Estimates, from a fitted model

For each compound: ML-estimated coefficient of thermal conductivity [W/(cm K)]; ML-estimated volume per atom [Å³]; ML-estimated Young's modulus [GPa]; ML-estimated highest zone-center phonon frequency [cm⁻¹]
Ce3Ga5O12: 0.0408 12.8 170 750
Mg3Al2Ge3O12: 0.0430 9.9 220 910
TlHSe: 0.0079 23 17 1700
Rb3Fe2F6Cl3: 0.0182 19.9 36 540
ordered CsTe0.5Se1.5 (P2_1/c): 0.00451 40 17 240
GaCo2I3Br6: 0.0086 33 17 300
CrPtSn: 0.070 19.4 90 200
KMn2I5: 0.0082 39 15 180
Cu3NbS3.49Se0.51: 0.0283 20 65 440
YMnSb: 0.0286 23 100 210
MnCr0.09Fe1.91O4: 0.069 10.9 150 630
Cs4SnBr6: 0.00293 42 14 130
YbCd2Bi2: 0.0195 29 46 130
Na2YLuCu2Cl12: 0.0104 25 24 350
P2_1/c PPd2ClO7: 0.0424 14.6 36 1200
TeS: 0.0191 28 33 320
TiIrO4: 0.104 10.6 250 790
Cu(SrF4)F: 0.0184 14.0 55 610
GeAsSe3: 0.0156 26 33 340
W3Sb4Br: 0.0476 23 90 250
Ag2I3Rb: 0.00164 38 14 140
Cs4FeCl6: 0.0064 35 19 240
I-42d ZnZrN2: 0.072 12.6 210 700
Ag3BiSe4: 0.0070 24 35 190
ZnCu2PbSe4: 0.0250 24 57 220
Ca5Al2Sb5.94As0.06: 0.0137 29 63 310
TlBiO2: 0.0186 19.7 39 500
CsZnRhCl6: 0.0083 27 23 370
K2TiH6: 0.0343 12.6 42 1700
Ca2.958Mn0.003Al1.94Fe0.099Si2.8Ge0.2O12: 0.065 10.4 260 990
TlCsTe: 0.00471 43 19 120
CaO9Si4: 0.0302 11.6 170 1100